Machine-learning estimates, not calculations

crystal; symmetry; case; method; result
monoclinic zirconia; -; Ba substitutional on Zr next to a Si substitutional on Zr; ML-estimated HSE; pair binding energy ((Ba_{Zr}–Si_{Zr})^2- formed from Ba_{Zr}^2- + Si_{Zr}^0, energy cost of separating the pair) 1.19 eV
bixbyite indium oxide; Ia-3, #206; Li substitutional on In next to a W substitutional on In; ML-estimated HSE; pair binding energy ((Li_{In}–W_{In})^+ formed from Li_{In}^2- + W_{In}^3+, energy cost of separating the pair) 2.56 eV
β-silicon nitride; P63/m, #176; Cd substitutional on Si next to a missing N atom; ML-estimated HSE; pair binding energy ((Cd_{Si}–V_{N})^2+ formed from Cd_{Si}^- + V_{N}^3+, energy cost of separating the pair) 3.49 eV
HfO2; Pca21; Te on O's site next to interstitial vanadium (V, which isn't a vacancy); ML-estimated HSE; pair binding energy ((Te_{O}–vanadium_{i})^+ formed from Te_{O}^0 + vanadium_{i}^+, energy cost of separating the pair) 0.63 eV
4H-silicon carbide; P63mc, #186; Ru substitutional on C next to a Be interstitial defect; ML-HSE; pair binding energy ((Ru_{C}–Be_{i})^- formed from Ru_{C}^- + Be_{i}^0, energy cost of separating the pair) 1.3 eV
zincblende SiGe; -; S substitutional on Ge next to a Sn substitutional on Ge, ordered alloy structure; ML-predicted HSE; pair binding energy ((S_{Ge}–Sn_{Ge})^0 formed from S_{Ge}^0 + Sn_{Ge}^0, energy cost of separating the pair) 0.19 eV
germanium (Ge); -; substitutional Sb next to a Mn interstitial defect; surrogate HSE; pair binding energy ((Sb_{Ge}–Mn_{i})^0 formed from Sb_{Ge}^+ + Mn_{i}^0 + e⁻, energy cost of separating the pair) 0.16 eV
Si2N2O; Cmc21; S on O's site next to interstitial H; surrogate HSE; pair binding energy ((S_{O}–H_{i})^- formed from S_{O}^0 + H_{i}^-, energy cost of separating the pair) 0.53 eV
h-BN; P63/mmc; C on B's site next to Se on N's site; surrogate HSE; pair binding energy ((C_{B}–Se_{N})^+ formed from C_{B}^0 + Se_{N}^+, energy cost of separating the pair) 0.72 eV
hexagonal lanthanum oxide; -; S substitutional on O next to a Ti substitutional on La; ML-estimated HSE; pair binding energy ((S_{O}–Ti_{La})^3+ formed from S_{O}^2+ + Ti_{La}^+, energy cost of separating the pair) 0.8 eV
alpha-quartz silica; -; C substitutional on Si next to a C interstitial defect; ML-HSE; pair binding energy (neutral pair from neutral constituents, energy cost of separating the pair) 2.35 eV
hafnium silicate (HfSiO4); I41/amd, #141; Na substitutional on Si next to a missing Hf atom; estimated HSE; pair binding energy (Fermi level at the conduction band minimum, energy cost of separating the pair) -2.14 eV